Estimates, from a fitted model

For each compound: ML-estimated band gap E_g [eV]; ML-estimated shear modulus [gigapascals]; ML-estimated bulk modulus B [gigapascals]; ML-estimated mean atomic volume [Å³]; ML-estimated formation enthalpy [eV/atom]
Lu<sub>0.44</sub>Yb<sub>0.56</sub>VO<sub>4</sub> 3.65, 56, 145, 12.94, -3.15
Ca1 Ir1 S3 1.16, 45, 90, 18.47, -1.14
Tm<sub>0.96</sub>Fe<sub>0.04</sub>VO<sub>4</sub> 3.33, 54, 144, 12.90, -3.14
Al1 La3 O6 5.62, 52, 125, 15.48, -3.72
Hg2 O3 Pb1 2.13, 17, 41.6, 17.38, -0.72
As5 H1 Ni1 O14 3.95, 39, 65, 11.88, -1.38
Ag1 In1 Mo2 O8 2.76, 28, 97, 13.01, -1.74
Dy2 Li2 O10 Ti3 3.52, 75, 148, 11.18, -3.34
Nb2Tl3AgSe12 1.00, 13, 27.3, 26.8, -0.47
Dy1 Gd1 Mo2 O9 3.48, 38, 100, 14.41, -2.81
Ba<sub>0.5</sub>Fe<sub>0.5</sub>CdGeS<sub>4</sub> 2.16, 19, 43.7, 23.7, -0.90
Te2Si3V6O25 2.61, 36, 55, 12.94, -2.29
Er2 O1 Se2 2.22, 40, 87, 20.9, -2.75
Ag1 Na3 O5 W1 3.05, 28, 60, 13.38, -1.85
Al2 Ge1 Hf1 S6 (#43) 2.22, 24, 39.2, 21.6, -1.24
MgLi2Si2S6 4.07, 22, 39.0, 20.0, -1.22